Compound & Space group & System & Method & Remark & Result \\
\hline
Ge4PS2Cl & C2 & - & ML-r2SCAN+rVV10 & - & bulk modulus B 28.1 GPa \\
AlGaAs2(110)/ZrRu interface & - & - & ML-DFT-r2SCAN & - & energy per unit interface area 0.74 J/m^2 \\
ordered Mg0.125Zn0.875O & Cm & aluminum at the zinc position (AlZn) & ML-DFT-HSE06 & further charges may be stable & (0/+1) thermodynamic transition level above the valence band edge 2.81 eV \\
SrVSeO6 & P-31c & - & ML-DFT-r2SCAN & - & mh 7.2 m0 \\
yttrium metaborate & P6_3/mmc & (10-13) facet & ML-DFT-r2SCAN & - & surface energy σ 0.66 J/m^2 \\
melt-quenched amorphous Ge52S20Si16Se12 & - & - & ML-DFT-HSE06 & a learned potential made the glass & estimated energy gap excluding band tails 1.72 eV \\
Cd2GeP4 & Pnma & antisite cadmium on the germanium sublattice (CdGe), Δμ at the growth limit of lowest defect ΔHf & ML-r2SCAN+rVV10 with HSE06 band edges & further charges may be stable & formation energy (EF = Eg/2) 1.43 eV \\
RbPd2Se3 & R-3m & - & ML-DFT-HSE06 & - & estimated band gap 1.28 eV \\
melt-quenched amorphous TeO2-PbO (37 mol% PbO, balance TeO2) & - & - & ML-r2SCAN+rVV10 & a learned potential made the glass & mass density 6.58 g cm⁻³ \\
cubic SrPd2(110) contact on cubic ThO2(110) & - & - & ML-r2SCAN+rVV10 with HSE06 band edges & this method failed a lab check & Schottky barrier Φn 2.17 eV \\
cesium bismuth molybdenum oxide Cs5BiMo4O16 & C2/c & (110) facet & ML-DFT-r2SCAN & - & surface energy σ 0.22 J/m^2 \\
melt-quenched amorphous Si38W34B14Nb14 & - & - & ML-DFT-r2SCAN & a learned potential made the glass; the modulus is about 15% above a fully relaxed glass's & Young's modulus E 214 GPa \\